Machine-learning estimates, not calculations

## I-42d AgInS2(101) on R-3m Cs2O(0001)
ML-estimated r2SCAN+rVV10 results
work of separation W_sep: 0.45 J/m^2

## rock-salt InTe(100) deposited on hexagonal TiSe(10-10)
ML-estimated r2SCAN+rVV10 results
work of separation W_sep: 0.76 J/m^2

## tetragonal SrGa4(101) deposited on tetragonal Zr3Te(101)
ML-estimated r2SCAN+rVV10 results
work of separation W_sep: 2.53 J/m^2

## δ-NbN(100) deposited on monoclinic HgCdO2(11-1)
ML-estimated r2SCAN+rVV10 results
remark: this method failed a lab check: work of separation
work of separation W_sep: 2.47 J/m^2

## hexagonal MoN(10-10) deposited on tetragonal InGaP2(001) [zincblende (100)]
ML-estimated r2SCAN+rVV10 results
remark: this method failed a lab check: work of separation
work of separation W_sep: 1.41 J/m^2

## cubic CeO2(111) deposited on cubic NaF(100)
ML-estimated r2SCAN+rVV10 results
work of separation W_sep: 0.49 J/m^2

## hexagonal NaO(10-10) deposited on antifluorite Mg2Si(110)
ML-estimated r2SCAN+rVV10 results
work of separation W_sep: 1.4 J/m^2

## rhombohedral PdCoO2(01-15) deposited on tetragonal NbPd3(001)
ML-estimated r2SCAN+rVV10 results
work of separation W_sep: 3.98 J/m^2

## Sc(0001)–WC-terminated ζ-Fe2N-type W2C(110) interface
ML-estimated r2SCAN+rVV10 results
remark: this method has passed no lab check, and failed one on pairs that react
work of separation W_sep: 4.36 J/m^2

## cubic MgAg(110) deposited on rhombohedral ZrCl2(0001)
ML-estimated r2SCAN+rVV10 results
remark: this method failed a lab check: work of separation
work of separation W_sep: 0.22 J/m^2

## rhombohedral AgScO2(0001) deposited on orthorhombic BaH2(001)
ML-estimated r2SCAN+rVV10 results
work of separation W_sep: 2.34 J/m^2

## Fd-3m HfMo2(110) on P42/m PdS(110)
ML-estimated r2SCAN+rVV10 results
remark: this method failed a lab check: work of separation
work of separation W_sep: 4.05 J/m^2

## fcc Pb(111) deposited on fluorite-type HgF2(111)
ML-estimated r2SCAN+rVV10 results
remark: this method failed a lab check: work of separation
work of separation W_sep: 1.42 J/m^2

## cubic C(111) deposited on hexagonal Li3As(10-10)
ML-estimated r2SCAN+rVV10 results
work of separation W_sep: 1.6 J/m^2

## P-6m2 TaN(11-20) on Pbcn MgNb2O6(010)
ML-estimated r2SCAN+rVV10 results
remark: this method failed a lab check: work of separation
work of separation W_sep: 3.01 J/m^2

## cubic RuAl(100) deposited on tetragonal Ti4O5(001)
ML-estimated r2SCAN+rVV10 results
work of separation W_sep: 4.09 J/m^2

## tetragonal ZrH2(101) deposited on monoclinic ZnWO4(110)
ML-estimated r2SCAN+rVV10 results
remark: this method failed a lab check: work of separation
work of separation W_sep: 1.65 J/m^2

## tetragonal HfSiS(001) deposited on tetragonal Th2N2Te(102)
ML-estimated r2SCAN+rVV10 results
remark: this method failed a lab check: work of separation
work of separation W_sep: 0.51 J/m^2

## tetragonal BaHfN2(001) deposited on cubic BaSe(100)
ML-estimated r2SCAN+rVV10 results
work of separation W_sep: 0.46 J/m^2

## tetragonal CoSn2(100) deposited on tetragonal W2B(211)
ML-estimated r2SCAN+rVV10 results
work of separation W_sep: 2.66 J/m^2

## tetragonal BaNb7O9(001) deposited on hexagonal ZrB2(10-11)
ML-estimated r2SCAN+rVV10 results
work of separation W_sep: 1.82 J/m^2

## B2 HoMg(100) deposited on hexagonal Ru7B3(10-10)
ML-estimated r2SCAN+rVV10 results
work of separation W_sep: 4.35 J/m^2

## hexagonal Sm(0001) deposited on tetragonal Cr5B3(101)
ML-estimated r2SCAN+rVV10 results
work of separation W_sep: 3.92 J/m^2

## P63/mmc Sr(0001) on Pa-3 PdAs2(111)
ML-estimated r2SCAN+rVV10 results
work of separation W_sep: 2.64 J/m^2

## I-4 Cu2ZnSnS4(001) on R-3m NaYS2(10-14)
ML-estimated r2SCAN+rVV10 results
work of separation W_sep: 1 J/m^2

## α-GaGeTe(0001) deposited on orthorhombic Y3GaO6(110)
ML-estimated r2SCAN+rVV10 results
work of separation W_sep: 0.44 J/m^2

## tetragonal V8N(100) deposited on hcp Lu(10-10)
ML-estimated r2SCAN+rVV10 results
work of separation W_sep: 3.75 J/m^2

## monoclinic Co2Al9(001) deposited on tetragonal Ni3P(110)
ML-estimated r2SCAN+rVV10 results
work of separation W_sep: 3.11 J/m^2

## cubic Sc3InN(110) deposited on MAX-phase Ti2AlN(0001)
ML-estimated r2SCAN+rVV10 results
work of separation W_sep: 2.32 J/m^2

## hexagonal Ru7B3(10-10) deposited on tetragonal Co2B(211)
ML-estimated r2SCAN+rVV10 results
work of separation W_sep: 4.69 J/m^2

## cubic TbHg(110) deposited on hexagonal WC(11-20)
ML-estimated r2SCAN+rVV10 results
work of separation W_sep: 3.39 J/m^2

## rhombohedral Sr2NBr(10-11) deposited on cubic Xe(111)
ML-estimated r2SCAN+rVV10 results
work of separation W_sep: 0.17 J/m^2